At the ML-r²SCAN+rVV10 level, the (111) surface of Pr2OAs4 (P-4m2) shows a workfunction of 3.99 eV. At the ML-r²SCAN level, Ba7Cd2O21Zn4Zr4 (C2/m) shows an ion-clamped dielectric constant (r²SCAN) of 4.33. At the ML-r²SCAN+U level, the B2Fe3LiMg2O10 (201) surface (Pbam) shows an E_vac − E_VBM of 5.41 eV. At the ML-r²SCAN, from the Fermi surface level, N3Ni4Ti5Zn2 (Cmmm) shows a directionally averaged Drude plasma energy of 2.63 eV. According to ML-r²SCAN, a neutral O vacancy (V_{O}) in O4Sb3Y (R-3m) (O-rich regime) has a formation enthalpy of 3.92 eV. At the ML-r²SCAN with HSE06's shift level, non-crystalline titanium-tellurium-selenium (18 at.% Ti, 68 at.% Te and 14 at.% Se) (remark: a learned potential made the glass; this method failed a lab check) shows an estimated optical band gap Eg from the Tauc plot of 0.79 eV. At the ML model of a dielectric-dependent hybrid with spin–orbit coupling level, SrHfO3/SrSnO3 on GdScO3(001) (remark: this method failed a lab check) shows a conduction band step from SrHfO3 to SrSnO3 of -2.13 eV. At the ML-r²SCAN with HSE06 band edges level, CaSi/AlGaN2 (000-1) (remark: this method failed a lab check) shows a ΦBn of 2.14 eV.